Machine-learning estimates, not calculations

Within ML-estimated HSE06, the nearest-neighbour pair of Hf on the Si sublattice and a single P atom replacing Si in β-Si3N4 (remark: shallow levels aren't counted) is found to have a ε(+1/-1) referenced to the valence band edge of 3.63 eV.

A carbon atom at an interstitial site beside a manganese atom occupying a gallium site in wurtzite GaN was studied in surrogate HSE06 (remark: shallow levels aren't counted), where its transition level above valence band (0/-1) equals 2.55 eV.